Estimated by a model fitted to DFT

3C-silicon carbide (space group F4̄3m), interstitial H paired with a Ga-on-C substitution
functional: ML-HSE06
remark: shallow levels aren't counted
(+1/+2) level's depth below the conduction band minimum: 2.1 eV

α-alumina (space group R3̄c), interstitial F paired with a Cl-on-O substitution
functional: surrogate HSE06
E_bind for (Cl_O–Fᵢ) (q = +2) formed from Cl_O (q = +1) + Fᵢ (q = +1) (positive means attraction): 0.42 eV

low quartz (silica), interstitial Li paired with an Y-on-Si substitution
functional: surrogate HSE06
E_bind for Fermi energy at the valence band edge (positive means attraction): -0.12 eV

2H-aluminum nitride, N self-interstitial paired with a Ca-on-Al substitution
functional: ML-predicted HSE06
remark: shallow levels aren't counted
donor ionization energy (0/+1): 4.38 eV

wurtzite GaN (space group P63mc), Ca on Ga's site next to interstitial N
functional: ML-predicted HSE06
remark: shallow levels aren't counted
(+1/+2) level's depth below the conduction band minimum: 2.33 eV

cubic BAs (space group F-43m), Br on As's site next to Li on B's site
functional: ML-predicted HSE06
remark: shallow levels aren't counted
acceptor ionization energy (-1/0): 1.67 eV

monoclinic HfO2 (space group P21/c), P on Hf's site next to interstitial Mn
functional: ML-HSE06
remark: shallow levels aren't counted
acceptor ionization energy (-1/0): 4.14 eV

Si (space group Fd-3m), Br migration by the interstitial mechanism, diamond-cubic, charge -1
functional: surrogate r2SCAN
migration barrier: 1.02 eV

A-type lanthanum oxide, interstitial K paired with a Ca-on-La substitution
functional: surrogate HSE06
E_bind for (Ca_La–Kᵢ) (q = 0) formed from Ca_La (q = -1) + Kᵢ (q = +1) (positive means attraction): 0.47 eV

zircon-type ZrSiO₄, Mg-on-Zr substitution paired with a C-on-O substitution
functional: ML-predicted HSE06
E_bind for (C_O–Mg_Zr) (q = +2) formed from C_O (q = +4) + Mg_Zr (q = -2) (positive means attraction): 3.95 eV

antiferrodistortive strontium titanate, interstitial H paired with a Si-on-Sr substitution
functional: ML-predicted HSE06
remark: shallow levels aren't counted
(+1/+3) level relative to the valence band maximum: 2.91 eV

zinc-blende gallium arsenide (space group F4̄3m), Ti-on-Ga substitution paired with a Te-on-As substitution
functional: ML-estimated HSE06
E_bind for neutral defects (positive means attraction): 0.15 eV

beta-silicon nitride, Sc-on-Si substitution paired with a Ga-on-N substitution
functional: ML-HSE06
E_bind for (Ga_N–Sc_Si) (q = -3) formed from Ga_N (q = -2) + Sc_Si (q = -1) (positive means attraction): -1.06 eV

hexagonal boron nitride, interstitial Li paired with a Hf-on-B substitution
functional: estimated HSE06
remark: shallow levels aren't counted
acceptor ionization energy (-1/0): 5.49 eV

cubic Sc2O3 (space group Ia-3), Na on Sc's site next to interstitial Fe
functional: ML-estimated HSE06
remark: shallow levels aren't counted
(-2/-1) level relative to the valence band maximum: 4.76 eV

CuAu-I ordered GaInAs₂ (space group P4̄m2), Fe-on-In substitution paired with a Be-on-Ga substitution, modeled as an ordered alloy
functional: ML-HSE06
remark: shallow levels aren't counted
(-1/0) level's depth below the conduction band minimum: 0.49 eV

bixbyite In2O3 (space group Ia-3), I on O's site next to interstitial Cr
functional: ML-estimated HSE06
E_bind for neutral defects (positive means attraction): 0.2 eV

beta-gallium oxide, interstitial F paired with an In-on-Ga substitution
functional: ML-estimated HSE06
remark: shallow levels aren't counted
(-1/0) level's depth below the conduction band minimum: 2.91 eV

wurtzite zinc oxide (space group P6₃mc), Si-on-O substitution paired with an Al-on-Zn substitution
functional: ML-estimated HSE06
remark: shallow levels aren't counted
(+1/+3) level relative to the valence band maximum: 0.45 eV

α-quartz germanium dioxide, Mg-on-Ge substitution paired with a Hf-on-Ge substitution
functional: estimated HSE06
E_bind for (Hf_Ge–Mg_Ge) (q = +1) formed from Hf_Ge (q = 0) + Mg_Ge (q = +1) (positive means attraction): 1.03 eV

zinc-blende GaP (space group F-43m), Mg on Ga's site next to W on Ga's site
functional: ML-HSE06
E_bind for neutral defects (positive means attraction): 1.87 eV

monoclinic ZrO2 (space group P21/c), Ge on Zr's site next to In on Zr's site
functional: surrogate HSE06
remark: shallow levels aren't counted
acceptor ionization energy (-1/0): 0.86 eV

HZO (space group Pc), Sc-on-Zr substitution paired with a Li-on-Zr substitution, modeled as an ordered alloy
functional: ML-estimated HSE06
remark: shallow levels aren't counted
acceptor ionization energy (-1/0): 1.12 eV

tungstenite (tungsten disulfide) (space group P6₃/mmc), Nb-on-W substitution paired with a B-on-W substitution
functional: surrogate HSE06
E_bind for (B_W–Nb_W) (q = -2) formed from B_W (q = -1) + Nb_W (q = -1) (positive means attraction): -0.41 eV